Estimates, from a fitted model

For each compound: ML-estimated volume per atom [Å³]; ML-estimated highest optical phonon frequency [meV]
La0.2Y0.8ErO3 = 14.4 79.8
NiHoMo2Ag4F10 = 14.4 68.4
As0.02Er0.02La0.78O4Sc0.1V0.98Yb0.1 = 14.1 114
HgS0.52Se0.48 = 26 32.6
Sr9Tb2P3I15 = 38 28.2
Pr2ScRhO6 (P21/c) = 12.6 85.4
CdHg3C6S6B6Cl2 = 17.9 220
Ba2InCO3F5 = 14.9 168
LuFe4Sb8 = 20 32.1
LiMnBiF6 = 13.3 62.3
Rb3Li4B7S14 = 22 118
Cs2RuC2W5O4 = 16.9 119
Cs2H5I6OF (P21/c) = 29 241
Rb4BaCd2PtF14 = 17.4 67.1
YGe2Ir2 (Fddd) = 17.4 36.0
Co0.5Ni2.5Sn2S2 = 15.9 44.0